rhombohedral C6 Cs2 Fe1 Rb1 S6 (R3m), (01-12) slab, from the bulk band edges | ML-hybrid DFT (HSE06) | E_vac − E_VBM 5.60 eV
film of GaN(110) [F-43m] on CuInTe2(110) [I-42d] | ML-r²SCAN+rVV10 with HSE06 band edges | valence-band edge of the film above that of the substrate -1.67 eV